Surrogate-model predictions

compound, symmetry, system, method, result
ZB gallium(III) arsenide, -, Sr–vacancy defect pair (Sr_{Ga}–V_{As}), ML-HSE06, pair binding energy for Sr_{Ga}⁻ + V_{As}⁺ → (Sr_{Ga}-V_{As})⁰ (> 0 is attractive) 1.53 eV
hexagonal lanthanum(III) oxide, -, C–Cl defect pair (C_{O}–Cl_{O}), ML-predicted HSE06, pair binding energy for C_{O}⁰ + Cl_{O}⁺ → (C_{O}-Cl_{O})⁺ (> 0 is attractive) 0.48 eV
α-aluminium oxide, -, F–Cr defect pair (F_{O}–Cr_{i}), ML-estimated HSE06, pair binding energy for F_{O}⁺ + Cr_{i}⁻ → (F_{O}-Cr_{i})⁰ (> 0 is attractive) 1.31 eV
cubic yttrium(III) oxide, "Ia-3, cubic", vacancy–K defect pair (V_{Y}–K_{i}), ML-predicted HSE06, pair binding energy for V_{Y}³⁻ + K_{i}⁺ → (V_{Y}-K_{i})²⁻ (> 0 is attractive) 2.32 eV
baddeleyite-type hafnium dioxide, -, W–Li defect pair (W_{Hf}–Li_{i}), ML-HSE06, pair binding energy for W_{Hf}⁻ + Li_{i}⁻ → (W_{Hf}-Li_{i})²⁻ (> 0 is attractive) 1.1 eV
rock-salt magnesia, -, Zn–vacancy defect pair (Zn_{Mg}–V_{O}), ML-estimated HSE06, pair binding energy for Zn_{Mg}⁰ + V_{O}⁺ → (Zn_{Mg}-V_{O})⁺ (> 0 is attractive) 0.43 eV
2H-MoS2, P63/mmc, Te on S's site next to interstitial H, estimated HSE06, pair binding energy for Te_{S}⁰ + H_{i}⁰ → (Te_{S}-H_{i})⁰ (> 0 is attractive) -0.01 eV
CuAu-I ordered InGaAs2, P-4m2, "Mo on Ga's site next to Sc on In's site, an ordered alloy", estimated HSE06, pair binding energy for Mo_{Ga}⁰ + Sc_{In}⁰ → (Mo_{Ga}-Sc_{In})⁰ (> 0 is attractive) 0.03 eV
monoclinic HZO, "Pc, monoclinic", "Ta–Ta defect pair (Ta_{Hf}–Ta_{Zr}), an ordered alloy", ML-estimated HSE06, pair binding energy for Ta_{Hf}³⁻ + Ta_{Zr}⁰ → (Ta_{Hf}-Ta_{Zr})³⁻ (> 0 is attractive) 0.56 eV
c-boron nitride, -, pair made of an I-for-N substitution and interstitial vanadium, estimated HSE06, pair binding energy for I_{N}²⁺ + vanadium_{i}⁺ → (I_{N}-vanadium_{i})³⁺ (> 0 is attractive) -1.02 eV
cubic indium sesquioxide, -, Zn–Fe defect pair (Zn_{In}–Fe_{i}), surrogate HSE06, pair binding energy for neutral defects (> 0 is attractive) 2.68 eV
monoclinic ZrO2, P21/c, Sr on Zr's site next to Zn on Zr's site, surrogate HSE06, pair binding energy for Sr_{Zr}²⁻ + Zn_{Zr}²⁻ → (Sr_{Zr}-Zn_{Zr})⁴⁻ (> 0 is attractive) -0.39 eV